Estimates, from a fitted model

# ML-estimated band-gap energy [electron-volts]; ML-estimated formation enthalpy [eV/atom]; ML-estimated atomic volume [Å³]
Bi2Te1.8S0.2Se, 0.28 -0.22 31.6
Fe2Se0.18S2.82O12, 2.6 -1.5 12.71
LiYbW1.97Mo0.03O8, 4.1 -2.7 11.86
RbC5O8, 3.7 -1.3 12.61
ordered Mg0.75Cd0.25O, 4.6 -2.6 10.33
As0.99Sb0.01F5, 7.5 -2.2 15.12
Bi1.83Sb0.17O3 (space group R-3m), 2.9 -1.2 16.45
CuGaSe4Sn, 1.3 -0.53 24.6
CrCd2Cl7, 3.2 -1.4 24.2
In0.42Ga0.58P, 2.0 -0.45 22.4
Rb2CrP2S7, 1.7 -0.9 25.9
BaSrSnS4, 2.8 -1.7 28.0
Tl0.95Li0.05I, 2.7 -0.67 38.1
Pb0.1Sn0.9S0.92, 1.0 -0.49 24.8
Tl2BGaS4, 2.5 -0.60 22.6
Re0.9S0.1H4NO4, 4.2 -1.0 11.00